Machine-learning estimates, not calculations

ML-estimated HSE06 run on zircon (ZrSiO4), vacancy–O defect pair (V_Si–O_Si) (remark: shallow levels aren't counted) finished: trap level Et − Ev (3−/4−) = 3.35 eV
estimated HSE06 run on 2H-WSe2 [P63/mmc, #194], Cu–Sn defect pair (Cu_i–Sn_W) (remark: shallow levels aren't counted) finished: trap depth Ec − Et (0/−) = 1.2 eV
estimated HSE06 run on wurtzite ZnO [P63mc], Cl on O's site next to interstitial F finished: complex binding energy (isolated defects minus complex) for Cl_O^• + F_i′ ⇌ (Cl_O-F_i)^× = 0.76 eV
ML-HSE06 run on HfZrO4 [Pc, #7], Si–Ga defect pair (Si_Zr–Ga_Hf), an ordered alloy finished: complex binding energy (isolated defects minus complex) for Ga_Hf^× + Si_Zr^• ⇌ (Ga_Hf-Si_Zr)^• = 0.56 eV
estimated r2SCAN run on wurtzite GaN [P63mc, #186], Ti_i diffusion, neutral charge state finished: migration barrier = 1.82 eV
surrogate HSE06 run on tetragonal SrTiO3 [I4/mcm, #140], C–Mg defect pair (C_i–Mg_Ti) (remark: shallow levels aren't counted) finished: trap level Et − Ev (2−/3−) = 3.2 eV
ML-HSE06 run on diamond cubic Si, O–Cl defect pair (O_i–Cl_Si) (remark: shallow levels aren't counted) finished: trap level Et − Ev (+/0) = 0.94 eV
surrogate HSE06 run on alpha-Al2O3, Sn–Ge defect pair (Sn_Al–Ge_Al) finished: complex binding energy (isolated defects minus complex) for Ge_Al′ + Sn_Al^• ⇌ (Ge_Al-Sn_Al)^× = 0.77 eV
ML-estimated HSE06 run on 2H-MoS2, Co–F defect pair (Co_i–F_S) finished: complex binding energy (isolated defects minus complex) for neutral pair from neutral constituents = 0.8 eV
surrogate HSE06 run on BN [F-43m, #216], La–C defect pair (La_B–C_N) finished: complex binding energy (isolated defects minus complex) for C_N′ + La_B^× ⇌ (C_N-La_B)′ = -0.48 eV
ML-HSE06 run on HfO2 [Pca21], F on O's site next to In on Hf's site (remark: shallow levels aren't counted) finished: trap level Et − Ev (+/0) = 0.41 eV
estimated HSE06 run on cubic Y2O3 [Ia-3, #206], vacancy–C defect pair (V_Y–C_O) finished: complex binding energy (isolated defects minus complex) for C_O^•••••• + V_Y′ ⇌ (C_O-V_Y)^••••• = 5.54 eV
ML-predicted HSE06 run on 4H-SiC [P63mc], Sn on C's site next to interstitial H finished: complex binding energy (isolated defects minus complex) for Sn_C^• + H_i^• ⇌ (Sn_C-H_i)^•• = 0.17 eV
ML-predicted HSE06 run on zinc-blende InP [F-43m], C on In's site next to a vacancy of P finished: complex binding energy (isolated defects minus complex) for C_In^• + V_P′ ⇌ (C_In-V_P)^× = 1.2 eV
ML-HSE06 run on cuprite Cu2O, Sn–Si defect pair (Sn_Cu–Si_Cu) (remark: shallow levels aren't counted) finished: trap level Et − Ev (2+/+) = 0.92 eV
estimated HSE06 run on zinc blende GaAs [F-43m, #216], Ta_i diffusion, 2+ charge state finished: migration barrier = 1.93 eV